Surrogate-model predictions

[surrogate HSE06] corundum (Al2O3), La_Al substitutional defect immediately neighbouring Mo occupying one Al site: neutral-state association energy = 0.28 eV
[estimated HSE06] β-SiC, Cl on C's site next to S on C's site: binding energy (positive if they attract) (Cl_C(+3) + S_C(+2) → Cl_C–S_C(+5)) = -2.46 eV
[ML-predicted HSE06] monoclinic ZrO2, Al_Zr substitution next to a Be_i interstitial: energy lowering upon pairing, Al_Zr(-1) + Be_i(0) → Al_Zr–Be_i(-1) = 0.76 eV
[estimated HSE06] monoclinic HfO2 (space group P21/c), complex of Lu in place of one Hf atom and interstitial N: complex binding energy, Lu_Hf(-1) + N_i(+1) → Lu_Hf–N_i(0) = 0.55 eV
[ML-HSE06] HfZrO4 (space group Pc), interstitial N beside interstitial Cu, an ordered alloy: binding energy (attraction positive) for Cu_i(-1) + N_i(-1) → Cu_i–N_i(-2) = 0.49 eV